Surrogate-model predictions

{"formula": "m-zirconia", "case": "tungsten–niobium complex (W_Zr–Nb_Zr)", "xc": "ML-estimated HSE06", "remark": "shallow levels aren't counted", "transition level above valence band (+3/+2) [eV]": 2.85}
{"formula": "bixbyite indium oxide", "case": "yttrium–nitrogen complex (Y_In–N_O)", "xc": "ML-estimated HSE06", "remark": "shallow levels aren't counted", "transition level above valence band (+3/+2) [eV]": 1.17}
{"formula": "WSe2", "sg": "P63/mmc", "case": "As migration by the interstitial mechanism, bulk 2H, charge -1", "xc": "ML-HSE06", "migration barrier [eV]": 1.1}
{"formula": "quartz (silica)", "sg": "P3₂21", "case": "copper–gallium complex (Cuᵢ–Ga_O)", "xc": "estimated HSE06", "binding energy (positive if they attract) (Ga_O(+1) + Cu_i(+1) → Ga_O–Cu_i(+2)) [eV]": -0.03}
{"formula": "2H-tungsten disulfide", "case": "beryllium–tellurium complex (Beᵢ–Te_S)", "xc": "ML-estimated HSE06", "remark": "shallow levels aren't counted", "transition level below conduction band (+2/+1) [eV]": 0.76}
{"formula": "2H-molybdenum disulfide", "sg": "P6₃/mmc", "case": "indium–boron complex (In_Mo–B_Mo)", "xc": "surrogate HSE06", "binding energy (positive if they attract) (B_Mo(-1) + In_Mo(-1) → B_Mo–In_Mo(-2)) [eV]": 0.38}
{"formula": "hexagonal lanthanum oxide", "sg": "P3̄m1", "case": "interstitial vanadium adjacent to a carbon-on-oxygen substitution", "xc": "estimated HSE06", "remark": "shallow levels aren't counted", "transition level above valence band (+1/0) [eV]": 3.54}
{"formula": "diamond cubic silicon", "sg": "Fd3̄m", "case": "copper–phosphorus complex (Cuᵢ–P_Si)", "xc": "estimated HSE06", "binding energy (positive if they attract) (P_Si(+1) + Cu_i(0) → P_Si–Cu_i(+1)) [eV]": 0.05}
{"formula": "ferroelectric orthorhombic hafnium oxide", "case": "rhenium–magnesium complex (Re_Hf–Mg_Hf)", "xc": "estimated HSE06", "remark": "shallow levels aren't counted", "transition level above valence band (-4/-5) [eV]": 5.51}
{"formula": "wurtzite aluminum nitride", "sg": "P6₃mc", "case": "nickel–silicon complex (Niᵢ–Si_Al)", "xc": "ML-estimated HSE06", "binding energy (positive if they attract) (Fermi level at the valence band's top) [eV]": -1.37}
{"formula": "diamond-cubic germanium", "sg": "Fd3̄m", "case": "oxygen–nitrogen complex (Oᵢ–Nᵢ)", "xc": "estimated HSE06", "remark": "shallow levels aren't counted", "transition level above valence band (0/-1) [eV]": 0.62}
{"formula": "h-boron nitride", "sg": "P6₃/mmc", "case": "molybdenum–molybdenum complex (Mo_B–Mo_B)", "xc": "ML-estimated HSE06", "binding energy (positive if they attract) (Fermi level at the valence band's top) [eV]": -2.79}
{"formula": "fluorite-type cobalt disilicide", "case": "migration of the Cr_Si–V_Si pair", "xc": "ML-estimated r²SCAN", "migration barrier [eV]": 1.98}
{"formula": "theta-Al2O3", "sg": "C2/m", "case": "C on O's site next to interstitial vanadium (V, which isn't a vacancy)", "xc": "surrogate HSE06", "binding energy (positive if they attract) (C_O(0) + vanadium_i(+2) → C_O–vanadium_i(+2)) [eV]": 1.02}
{"formula": "cubic yttrium oxide", "sg": "Ia3̄", "case": "sodium–vacancy complex (Naᵢ–V_Y)", "xc": "surrogate HSE06", "binding energy (positive if they attract) (v_Y(0) + Na_i(+1) → v_Y–Na_i(+1)) [eV]": 1.3}
{"formula": "monoclinic gallium oxide", "case": "cobalt–vacancy complex (Coᵢ–V_Ga)", "xc": "ML-HSE06", "binding energy (positive if they attract) (between neutral defects) [eV]": 7.1}
{"formula": "rocksalt magnesium oxide", "case": "calcium–carbon complex (Ca_Mg–C_O)", "xc": "estimated HSE06", "binding energy (positive if they attract) (Fermi level at mid-gap) [eV]": 0.1}
{"formula": "beta-silicon nitride", "sg": "P6₃/m", "case": "sodium–scandium complex (Naᵢ–Sc_Si)", "xc": "ML-predicted HSE06", "binding energy (positive if they attract) (Sc_Si(0) + Na_i(+1) → Sc_Si–Na_i(+1)) [eV]": 0.45}
{"formula": "wurtzite gallium nitride", "case": "manganese–iron complex (Mnᵢ–Fe_Ga)", "xc": "ML-estimated HSE06", "binding energy (positive if they attract) (Fe_Ga(0) + Mn_i(+3) → Fe_Ga–Mn_i(+3)) [eV]": 0.24}
{"formula": "zircon-type hafnium silicate", "case": "migration of the Cl_O–V_O pair, charge state -1", "xc": "surrogate r²SCAN", "migration barrier [eV]": 4.43}
{"formula": "4H-silicon carbide", "case": "diffusion of interstitial iodine, charge state -1", "xc": "estimated r²SCAN", "migration barrier [eV]": 1.27}
{"formula": "HZO", "sg": "Pc", "case": "iron–boron complex (Fe_Hf–B_Hf), alloy with ordered site occupancy", "xc": "ML-estimated HSE06", "binding energy (positive if they attract) (B_Hf(+2) + Fe_Hf(+1) → B_Hf–Fe_Hf(+3)) [eV]": 0.34}
{"formula": "alpha-quartz germanium dioxide", "sg": "P3₁21", "case": "silicon–molybdenum complex (Si_Ge–Mo_Ge)", "xc": "ML-estimated HSE06", "binding energy (positive if they attract) (Mo_Ge(+1) + Si_Ge(0) → Mo_Ge–Si_Ge(+1)) [eV]": 0.1}
{"formula": "zinc-blende CdTe", "sg": "F-43m", "case": "Sc on Cd's site next to interstitial Cl", "xc": "ML-estimated HSE06", "binding energy (positive if they attract) (between neutral defects) [eV]": 1.54}
{"formula": "cubic diamond (carbon)", "case": "lithium–fluorine complex (Liᵢ–F_C)", "xc": "ML-HSE06", "binding energy (positive if they attract) (F_C(-1) + Li_i(0) → F_C–Li_i(-1)) [eV]": 5.64}
{"formula": "IGZO", "sg": "P2/m", "case": "vacancy–selenium complex (V_In–Se_O), alloy with ordered site occupancy", "xc": "ML-estimated HSE06", "binding energy (positive if they attract) (Se_O(+4) + v_In(0) → Se_O–v_In(+4)) [eV]": 5.71}
{"formula": "zincblende GeSi", "sg": "F4̄3m", "case": "zinc–boron complex (Zn_Si–B_Ge), alloy with ordered site occupancy", "xc": "ML-HSE06", "binding energy (positive if they attract) (B_Ge(-1) + Zn_Si(-2) → B_Ge–Zn_Si(-3)) [eV]": -0.74}
{"formula": "wurtzite beryllium oxide", "sg": "P6₃mc", "case": "cadmium–boron complex (Cd_Be–B_Be)", "xc": "ML-predicted HSE06", "binding energy (positive if they attract) (B_Be(-3) + Cd_Be(0) → B_Be–Cd_Be(-3)) [eV]": 1.25}
{"formula": "tetragonal tin monoxide", "case": "oxygen–lutetium complex (Oᵢ–Lu_Sn)", "xc": "ML-estimated HSE06", "binding energy (positive if they attract) (Fermi level at mid-gap) [eV]": 0.44}
{"formula": "Cu2O", "sg": "Pn-3m", "case": "interstitial Co next to interstitial Fe", "xc": "surrogate HSE06", "binding energy (positive if they attract) (Co_i(0) + Fe_i(0) → Co_i–Fe_i(0)) [eV]": 0.58}